tetragonal SrLaInO4 (I4mm, no. 107) was studied in ML-r2SCAN+U, where its phonon free energy at 200 K equals 31.1 meV/atom.
monoclinic Ba4Mo2RuI2O11 (C2/m, no. 12) was studied in ML-r2SCAN+rVV10, where its phonon free energy at 200 K equals 33.1 meV/atom.
Within ML-r²SCAN, cubic ZnLa2O4 (Fd-3m, no. 227) is found to have a phonon free energy at 200 K of 30.0 meV/atom.
Within ML-r2SCAN+rVV10, monoclinic Zn10Si56TeAsP8 (P2/m, no. 10) is found to have a phonon free energy at 200 K of 41.5 meV/atom.
Within ML-r²SCAN, orthorhombic Tl(O2)F (C2221, no. 20) is found to have a phonon free energy at 200 K of 29.6 meV/atom.
Within ML-r2SCAN+U, monoclinic MgCdP2O7 (C2, no. 5) is found to have a phonon free energy at 200 K of 81.3 meV/atom.
orthorhombic RbHfON (Pca21, no. 29) was studied in ML-r²SCAN, where its phonon free energy at 200 K equals 30.2 meV/atom.
BaNi2Si2 (I4/mmm) was studied in ML-r²SCAN, where its phonon free energy at 200 K equals 14.5 meV/atom.
Within ML-r²SCAN, tetragonal Rh3Si (I4/mmm, no. 139) is found to have a phonon free energy at 200 K of 18.0 meV/atom.
Within ML-r²SCAN, orthorhombic ThMo (Pnma, no. 62) is found to have a phonon free energy at 200 K of -18.0 meV/atom.
cubic MgBe3Te4 (P-43m, no. 215) was studied in ML-r2SCAN+rVV10, where its phonon free energy at 200 K equals 23.4 meV/atom.
tetragonal B6MoO6 (I-4, no. 82) was studied in ML-r²SCAN, where its phonon free energy at 200 K equals 124.5 meV/atom.
Within ML-r²SCAN, orthorhombic Y2HfSe5 (Pnma, no. 62) is found to have a phonon free energy at 200 K of -0.8 meV/atom.
Within ML-r2SCAN+rVV10, Na4MgZn3Te4S6 (P-43m) is found to have a phonon free energy at 200 K of 2.0 meV/atom.
monoclinic K2Mn3F8 (C2/m, no. 12) was studied in ML-r2SCAN+U+rVV10, where its phonon free energy at 200 K equals 23.0 meV/atom.
rhombohedral Rb2GaCl3 (R-3m, no. 166) was studied in ML-r2SCAN+rVV10, where its phonon free energy at 200 K equals -24.7 meV/atom.
Within ML-r²SCAN, SrTiN2 (Pbca) is found to have a phonon free energy at 200 K of 52.5 meV/atom.
hexagonal Sc5Sb3S (P63/mcm, no. 193) was studied in ML-r²SCAN, where its phonon free energy at 200 K equals 10.0 meV/atom.
Zn2CrF6 (P21/c) was studied in ML-r2SCAN+U, where its phonon free energy at 200 K equals 31.7 meV/atom.
Within ML-r²SCAN, monoclinic RuSbTe (P21/c, no. 14) is found to have a phonon free energy at 200 K of 9.1 meV/atom.
monoclinic ScIrSe3 (C2/m, no. 12) was studied in ML-r²SCAN, where its phonon free energy at 200 K equals 8.3 meV/atom.
tetragonal Cu2TeS4 (I4/m, no. 87) was studied in ML-r²SCAN, where its phonon free energy at 200 K equals 10.3 meV/atom.
monoclinic YCrO4Cl (C2/m, no. 12) was studied in ML-r²SCAN, where its phonon free energy at 200 K equals 51.8 meV/atom.
Within ML-r2SCAN+rVV10, orthorhombic BaCaGeSb2 (Cmc21, no. 36) is found to have a phonon free energy at 200 K of -18.7 meV/atom.
Na2NiHg2Pt (P-3m1) was studied in ML-r²SCAN, where its phonon free energy at 200 K equals -17.9 meV/atom.
Within ML-r²SCAN, SrSb2Te4 (P21/m) is found to have a phonon free energy at 200 K of -27.2 meV/atom.
Within ML-r²SCAN, OsOBrCl (Imm2) is found to have a phonon free energy at 200 K of 30.2 meV/atom.
Within ML-r2SCAN+rVV10, cubic BeS (Fm-3m, no. 225) is found to have a phonon free energy at 200 K of 54.6 meV/atom.
Within ML-r²SCAN, MnAlSi (Pnma) is found to have a phonon free energy at 200 K of 51.8 meV/atom.
tetragonal LaTa13Al8Rh3 (I4/mmm, no. 139) was studied in ML-r²SCAN, where its phonon free energy at 200 K equals 12.4 meV/atom.
orthorhombic C7H8BNO2 (P212121, no. 19) was studied in ML-r²SCAN, where its phonon free energy at 200 K equals 201.0 meV/atom.
Hf3Mo5Rh20C8 (C2/m) was studied in ML-r²SCAN, where its phonon free energy at 200 K equals 29.2 meV/atom.